These calculated values have been blurred a little, so none is exact

Within approximate HSE06, the W<sub>Hf</sub>-La<sub>Zr</sub> complex in HfZrO<sub>4</sub> (HZO) [Pc, #7] (ordered alloy phase) is found to have a (2+/1+) thermodynamic transition level above the valence band edge of 0.34 eV.
The Ti<sub>Hf</sub>-C<sub>O</sub> complex in HfO<sub>2</sub> (hafnium dioxide) [Pca2<sub>1</sub>, #29] was studied in approximate HSE06 (remark: the host may rearrange around C_O–Ti_Hf(+4)), where its (4+/2+) thermodynamic transition level below the conduction band edge equals 3.54 eV.
The H<sub>i</sub>-Ga<sub>Al</sub> complex in wurtzite aluminum nitride was studied in approximate HSE06, where its complex binding energy ((Ga<sub>Al</sub>-H<sub>i</sub>)<sup>•</sup> from Ga<sub>Al</sub><sup>×</sup> + H<sub>i</sub><sup>•</sup>, isolated defects minus complex) equals -0.27 eV.
The Cr<sub>i</sub>-B<sub>Si</sub> complex in silicon-I was studied in approximate HSE06, where its complex binding energy ((B<sub>Si</sub>-Cr<sub>i</sub>)<sup>×</sup> from B<sub>Si</sub>′ + Cr<sub>i</sub><sup>•</sup>, isolated defects minus complex) equals 0.44 eV.